{"compound": "amorphous Ta41Al41Nb18 oxide", "method": "ML-r2SCAN+rVV10", "remark": "a learned potential made the glass", "Young's modulus [GPa]": 100}
{"compound": "amorphous Si61K24B15 oxide", "method": "ML-r2SCAN+rVV10", "remark": "a learned potential made the glass", "Young's modulus [GPa]": 37.1}
{"compound": "amorphous Hf0.86W0.14O2.14", "method": "ML-r2SCAN+rVV10", "remark": "a learned potential made the glass", "Young's modulus [GPa]": 121}
{"compound": "amorphous Mg0.6Ni0.24P0.16", "method": "ML-r²SCAN", "remark": "a learned potential made the glass; the modulus is about 15% above a fully relaxed glass's", "Young's modulus [GPa]": 66}
{"compound": "amorphous Si0.74Al0.18Zr0.08O1.91", "method": "ML-r2SCAN+rVV10", "remark": "a learned potential made the glass", "Young's modulus [GPa]": 72}
{"compound": "amorphous Ge9In8Te83", "method": "ML-r2SCAN+rVV10", "remark": "a learned potential made the glass", "Young's modulus [GPa]": 20.5}
{"compound": "amorphous Te0.65Sb0.15Ge0.11S0.09", "method": "ML-r2SCAN+rVV10", "remark": "a learned potential made the glass", "Young's modulus [GPa]": 20.3}
{"compound": "amorphous silicon boron oxynitride (Si0.8B0.2O1.382N0.345)", "method": "ML-r2SCAN+rVV10", "remark": "a learned potential made the glass", "Young's modulus [GPa]": 81}
{"compound": "amorphous Ti0.59Al0.24La0.17O1.79", "method": "ML-r2SCAN+rVV10", "remark": "a learned potential made the glass", "Young's modulus [GPa]": 118}
{"compound": "amorphous Si88H12 at 2.291 g/cm³", "method": "ML-r2SCAN+rVV10", "remark": "a learned potential made the glass", "Young's modulus [GPa]": 107}
{"compound": "amorphous Al0.52Ti0.37P0.11O1.79", "method": "ML-r2SCAN+rVV10", "remark": "a learned potential made the glass", "Young's modulus [GPa]": 124}
{"compound": "amorphous Hf0.7Si0.25Sc0.05O1.98", "method": "ML-r2SCAN+rVV10", "remark": "a learned potential made the glass", "Young's modulus [GPa]": 123}
{"compound": "amorphous Zr0.72Ta0.16Si0.12O2.08", "method": "ML-r2SCAN+rVV10", "remark": "a learned potential made the glass", "Young's modulus [GPa]": 122}
{"compound": "amorphous 83Nb2O5·17La2O3", "method": "ML-r2SCAN+rVV10", "remark": "a learned potential made the glass", "Young's modulus [GPa]": 68}
{"compound": "amorphous La56Bi44 oxide", "method": "ML-r2SCAN+rVV10", "remark": "a learned potential made the glass", "Young's modulus [GPa]": 54}
{"compound": "amorphous Si70Y21Co9 oxide", "method": "ML-r2SCAN+rVV10", "remark": "a learned potential made the glass", "Young's modulus [GPa]": 74}
{"compound": "amorphous Fe0.57P0.3B0.08Al0.05", "method": "ML-r²SCAN", "remark": "a learned potential made the glass; the modulus is about 15% above a fully relaxed glass's", "Young's modulus [GPa]": 155}
{"compound": "amorphous silicon tantalum oxynitride (Si0.94Ta0.06O0.812N0.812)", "method": "ML-r2SCAN+rVV10", "remark": "a learned potential made the glass", "Young's modulus [GPa]": 159}
{"compound": "amorphous silicon aluminum oxynitride (Si0.68Al0.32O1.361N0.319)", "method": "ML-r2SCAN+rVV10", "remark": "a learned potential made the glass", "Young's modulus [GPa]": 115}
{"compound": "amorphous Hf0.51Al0.33Li0.1Y0.06O1.66", "method": "ML-r2SCAN+rVV10", "remark": "a learned potential made the glass", "Young's modulus [GPa]": 142}
{"compound": "amorphous silicon boron oxynitride (Si0.75B0.25O0.938N0.625)", "method": "ML-r2SCAN+rVV10", "remark": "a learned potential made the glass", "Young's modulus [GPa]": 114}
{"compound": "amorphous hafnium yttrium bismuth zirconium oxynitride (Hf0.51Y0.17Bi0.17Zr0.15O0.84N0.66)", "method": "ML-r2SCAN+rVV10", "remark": "a learned potential made the glass", "Young's modulus [GPa]": 126}
{"compound": "amorphous Zn50In30Ge20 oxide", "method": "ML-r2SCAN+rVV10", "remark": "a learned potential made the glass", "Young's modulus [GPa]": 92}
{"compound": "amorphous Lu0.54Zr0.25Ga0.21O1.62", "method": "ML-r2SCAN+rVV10", "remark": "a learned potential made the glass", "Young's modulus [GPa]": 122}